Li<sub>3</sub>Ca<sub>10</sub>Bi<sub>2</sub>Au (P-6m2, hexagonal)
functional: ML-DFT-r2SCAN
plasma frequency: 1.9 eV

Ba<sub>3</sub>Co<sub>4</sub>Ge<sub>4</sub> (Immm, orthorhombic)
functional: ML-DFT-r2SCAN
plasma frequency: 1.7 eV

LaRhAuSn<sub>2</sub> (P4/nmm, tetragonal)
functional: ML-DFT-r2SCAN
plasma frequency: 4.4 eV

Ca5Y5In4 (Ibam)
functional: ML-DFT-r2SCAN
plasma frequency: 1.4 eV